Surrogate-model predictions

| Compound | Space group | Case | Method | Remark | Result |
|---|---|---|---|---|---|
| AlN | - | Mn(Al)-H(i) pair | estimated HSE06 | shallow levels aren't counted | (0/2−) level's depth below the conduction band minimum 1.52 eV |
| diamond (C) | - | Cu(i)-Cu(i) pair | surrogate HSE06 | shallow levels aren't counted | (+/0) level's depth below the conduction band minimum 3.03 eV |
| GaN | - | Fe(Ga)-Mn(Ga) pair | estimated HSE06 | shallow levels aren't counted | (2+/+) level's depth below the conduction band minimum 2.98 eV |
| 4H-SiC | - | Bi(C)-V(C) pair | estimated HSE06 | shallow levels aren't counted | (2+/+) level's depth below the conduction band minimum 2.13 eV |
| monoclinic ZrO2 | P21/c | C(Zr)-Sr(Zr) pair | ML-HSE06 | shallow levels aren't counted | (+/0) level's depth below the conduction band minimum 4.56 eV |
| A-type La2O3 | - | Al(La)-Ga(La) pair | ML-estimated HSE06 | shallow levels aren't counted | (+/0) level's depth below the conduction band minimum 4.63 eV |
| α-Al2O3 | R-3c | vacancy of Al next to a vacancy of Al | ML-predicted HSE06 | shallow levels aren't counted | (2−/3−) level's depth below the conduction band minimum 5.97 eV |
| baddeleyite-type HfO2 | - | In(Hf)-O(i) pair | ML-HSE06 | shallow levels aren't counted | (−/3−) level's depth below the conduction band minimum 2.99 eV |